Estimates for ideal, clean interfaces

Calculations on Pm-3n V3Sb(110) on I4/mcm Hf2Si(211) with ML-predicted r2SCAN+rVV10 yield a W_sep of 4.33 J m⁻².
Calculations on ScAl3 (111) deposited on AlPO4 (0001) with ML-predicted r2SCAN+rVV10 (remark: this method failed a lab check: work of separation) yield a W_sep of 1.43 J m⁻².
With ML-predicted r2SCAN+rVV10, we obtain for MoSi2 (110) deposited on Co2AlSi2 (01-11) a W_sep of 3.15 J m⁻².
Calculations on Y2BiO2 (101) deposited on NaYS2 (0001) with ML-predicted r2SCAN+rVV10 (remark: this method failed a lab check: work of separation) yield a W_sep of 1.26 J m⁻².
Calculations on WP2 (021) deposited on CsAgO (110) with ML-predicted r2SCAN+rVV10 (remark: this method failed a lab check: work of separation) yield a W_sep of 0.72 J m⁻².
Calculations on Mo2N (001) deposited on NiAs (10-10) with ML-predicted r2SCAN+rVV10 yield a W_sep of 2.2 J m⁻².
Calculations on Pt (110) deposited on ThNi2 (0001) with ML-predicted r2SCAN+rVV10 yield a W_sep of 4.96 J m⁻².
Calculations on NdTe (100) deposited on SrPd5 (10-10) with ML-predicted r2SCAN+rVV10 yield a W_sep of 2.61 J m⁻².
With ML-predicted r2SCAN+rVV10, we obtain for hexagonal C (0001) deposited on NbTe2 (20-1) a W_sep of 0.35 J m⁻².
With ML-predicted r2SCAN+rVV10, we obtain for WB (001) deposited on Ba2PbO4 (001) (remark: this method failed a lab check: work of separation) a W_sep of 2.14 J m⁻².
Calculations on FePd (001) deposited on CrB4 (101) with ML-predicted r2SCAN+rVV10 yield a W_sep of 4.53 J m⁻².
With ML-predicted r2SCAN+rVV10, we obtain for ZrB2 (11-20) deposited on CaZn2As2 (0001) (remark: this method failed a lab check: work of separation) a W_sep of 2.2 J m⁻².